Surrogate-model predictions for known or invented materials (not first-principles results)

Calculations on Cd<sub>3</sub>Cr<sub>9</sub>TeSn<sub>15</sub> [P1] with ML-DFT (r2SCAN) yield a bulk modulus K of 57 GPa.
Calculations on YTiAu<sub>2</sub> [P2<sub>1</sub>/m] with ML-DFT (r2SCAN) yield a bulk modulus K of 107 GPa.
Calculations on Co2NbTe6 [C2/m] with ML-r2SCAN+rVV10 yield a bulk modulus K of 41.6 GPa.
Calculations on K2HfS3 [P4/mmm] with ML-r2SCAN+rVV10 yield a bulk modulus K of 40.1 GPa.